1. NiCu intermetallic (#166), (01-12) surface: ML-r2SCAN+rVV10 work function 4.93 eV
2. Sr14Ca7Y4Ta7O43 (#12): ML-r2SCAN meta-GGA (remark: without LO-TO splitting) highest zone-center phonon 793 cm-1